1. BaTi(PO$_{4}$)$_{2}$ in No. 14: ML-r2SCAN+U bulk modulus K 63 GPa
2. WSb$_{2}$O$_{6}$ in No. 14: ML-DFT (r2SCAN) bulk modulus K 38.6 GPa
3. Nd$_{2}$WO$_{6}$ in No. 13: ML-r2SCAN+rVV10 bulk modulus K 155 GPa
4. Zr$_{3}$NiGa$_{4}$ in No. 123: ML-DFT (r2SCAN) bulk modulus K 123 GPa
5. Nb$_{6}$P$_{2}$N in No. 71: ML-DFT (PBEsol) bulk modulus K 235 GPa
6. Y$_{2}$AgSi$_{16}$ in No. 160: ML-DFT (r2SCAN) bulk modulus K 90 GPa
7. Ti2GaAu in P4mm: ML-DFT (r2SCAN) bulk modulus K 134 GPa
8. Mg₂WCN₄ in P4/mmm, #123: ML-DFT (r2SCAN) bulk modulus K 181 GPa
9. AlZr3GeSiSe3 in Pm: ML-DFT (r2SCAN) bulk modulus K 108 GPa
10. BaCa$_{2}$Zn in No. 99: ML-DFT (r2SCAN) bulk modulus K 18.6 GPa
11. MgMn$_{2}$N$_{2}$ in No. 137: ML-DFT (r2SCAN) bulk modulus K 119 GPa
12. Ti2NbC2 in C2/c: ML-DFT (r2SCAN) bulk modulus K 200 GPa
13. Sr$_{4}$Mg$_{4}$In$_{2}$Ni$_{5}$Rh$_{3}$ in No. 113: ML-DFT (r2SCAN) bulk modulus K 65 GPa
14. Sc6HfN7 in I4/mmm: ML-DFT (r2SCAN) bulk modulus K 223 GPa
15. Y6Ga6Si2Sn2Os8Rh in P21/m: ML-DFT (r2SCAN) bulk modulus K 148 GPa
16. LaZn2B19Pd11 in P3m1: ML-DFT (r2SCAN) bulk modulus K 194 GPa
17. Ta$_{10}$V$_{3}$Co$_{6}$Si$_{7}$ in No. 31: ML-DFT (r2SCAN) bulk modulus K 235 GPa
18. Rh$_{4}$CuCd$_{5}$ in No. 8: ML-DFT (r2SCAN) bulk modulus K 136 GPa
19. Cs$_{2}$Bi$_{14}$Te$_{7}$S$_{16}$ in No. 164: ML-DFT (r2SCAN) bulk modulus K 23.5 GPa
20. Sc$_{4}$CS in No. 15: ML-DFT (r2SCAN) bulk modulus K 79 GPa
21. La$_{3}$Rh$_{2}$Ge$_{2}$ in No. 71: ML-DFT (r2SCAN) bulk modulus K 78 GPa
22. MoOsIrB in No. 164: ML-DFT (r2SCAN) bulk modulus K 330 GPa
23. Hf$_{3}$AuS in No. 63: ML-r2SCAN+rVV10 bulk modulus K 151 GPa
24. K$_{6}$Ti$_{3}$Hg$_{2}$Se$_{5}$S$_{6}$ in No. 2: ML-r2SCAN+rVV10 bulk modulus K 20.5 GPa